Estimated by a model fitted to DFT

Task: estimate the ML-predicted r2SCAN+rVV10 result for Ba(110) on TiSi2(001) (C54 structure) (remark: this method has passed no lab check, and failed one on pairs that react).
Answer: interface separation energy 1.6 J/m2

Task: estimate the ML-predicted r2SCAN+rVV10 result for VP(101̄0) [P6₃/mmc]/RuB₂(100) [Pmmn].
Answer: work of separation per unit area 2.7 J/m2

Q: What does ML-predicted r2SCAN+rVV10 give for Pd₇Se₄(110) [P2₁2₁2]/Nb₂AlC(0001) [P6₃/mmc]?
A: The work of separation per unit area is 4.2 J/m2.

Task: estimate the ML-predicted r2SCAN+rVV10 result for I4/mcm Nb5Ge3(211) on Im-3m Nb(110).
Answer: work of separation per unit area 3.9 J/m2

Q: What does ML-predicted r2SCAN+rVV10 give for HoTe(100) [Fm3̄m]/LaOBr(001) [P4/nmm] (remark: this method failed a lab check: work of separation)?
A: The work of separation per unit area is 0.5 J/m2.

Q: What does ML-predicted r2SCAN+rVV10 give for Ti₃Al(101̄0) [P6₃/mmc]/TaB(010) [Cmcm]?
A: The work of separation per unit area is 4.9 J/m2.

Q: What does ML-predicted r2SCAN+rVV10 give for Fd-3m ZrW2(110) on Ibam Ba2ZnBi2(011) (remark: this method failed a lab check: work of separation)?
A: The work of separation per unit area is 2.1 J/m2.

Task: estimate the ML-predicted r2SCAN+rVV10 result for Fm-3m Co(111) on Fd-3m LiGa(111).
Answer: work of separation per unit area 2.5 J/m2

Task: estimate the ML-predicted r2SCAN+rVV10 result for Ti(0001) bonded to YTaO₄(1̄11) (remark: this method failed a lab check: a work of adhesion's change between two substrates).
Answer: interface separation energy 2.5 J/m2

Task: estimate the ML-predicted r2SCAN+rVV10 result for P4/mmm MnIr(110) on I4/m Zr5Te4(100).
Answer: work of separation per unit area 2.3 J/m2

Q: What does ML-predicted r2SCAN+rVV10 give for VN(100) [Fm3̄m]/PrMg₂(100) [Fd3̄m]?
A: The work of separation per unit area is 2 J/m2.

Q: What does ML-predicted r2SCAN+rVV10 give for CaF₂(110) [Fm3̄m]/FeAs₂(010) [Pnnm]?
A: The work of separation per unit area is 0.3 J/m2.

Task: estimate the ML-predicted r2SCAN+rVV10 result for Cmcm Nb2B3(010) on F-43m CdTe(110) (remark: this method failed a lab check: work of separation).
Answer: work of separation per unit area 1.9 J/m2

Task: estimate the ML-predicted r2SCAN+rVV10 result for ZrGe₂(010) [Cmcm]/LaCd(100) [Pm3̄m].
Answer: work of separation per unit area 3.3 J/m2

Task: estimate the ML-predicted r2SCAN+rVV10 result for Cr₃Si(100) [Pm3̄n]/LaMg(100) [Pm3̄m].
Answer: work of separation per unit area 2.9 J/m2

Q: What does ML-predicted r2SCAN+rVV10 give for YPt₂(100) [Fd3̄m]/Zr₅Si₃(101̄0) [P6₃/mcm]?
A: The work of separation per unit area is 3.4 J/m2.

Q: What does ML-predicted r2SCAN+rVV10 give for Ta₂C(011̄1) [P3̄m1]/Hf(101̄0) [P6₃/mmc]?
A: The work of separation per unit area is 4.2 J/m2.

Q: What does ML-predicted r2SCAN+rVV10 give for P21/m TaSe3(001) on Pbam Y4C5(010)?
A: The work of separation per unit area is 2 J/m2.

Task: estimate the ML-predicted r2SCAN+rVV10 result for HfB₁₂(110) [Fm3̄m]/FeSn(101̄0) [P6/mmm].
Answer: work of separation per unit area 2.6 J/m2

Q: What does ML-predicted r2SCAN+rVV10 give for V₂O₅(001) [P2₁/m]/ThSiO₄(100) [I4₁/amd]?
A: The work of separation per unit area is 0.7 J/m2.

Task: estimate the ML-predicted r2SCAN+rVV10 result for YAg(100) [Pm3̄m]/SrPo(100) [Fm3̄m] (remark: this method failed a lab check: work of separation).
Answer: work of separation per unit area 0.9 J/m2

Task: estimate the ML-predicted r2SCAN+rVV10 result for Fm-3m PbS(110) on P4/nmm AgLaOS(102).
Answer: work of separation per unit area 0.7 J/m2

Q: What does ML-predicted r2SCAN+rVV10 give for Ni₃Ge(110) [Pm3̄m]/SiB₃(010) [Imma] (remark: this method failed a lab check: work of separation)?
A: The work of separation per unit area is 4.2 J/m2.

Task: estimate the ML-predicted r2SCAN+rVV10 result for PdSi(011) [Pnma]/Li₃P(101̄0) [P6₃/mmc] (remark: this method failed a lab check: work of separation).
Answer: work of separation per unit area 1.2 J/m2